Values estimated by a neural network:

We ran ML-r²SCAN+rVV10 on two-layer TaFe2TeSe (remark: this method failed a lab check) and found that its W_sep is 0.366 J/m2.
When bilayer TaFe2Te3 is calculated with ML-r²SCAN+rVV10 (remark: this method failed a lab check), the W_sep is 0.340 J/m2.